A fitted model's guesses for possibly hypothetical materials (not first-principles results):

[ML-r2SCAN] K3NO4 (Pnma): estimated rate of change of the minimum vertical gap with the natural logarithm of volume = -6.23 eV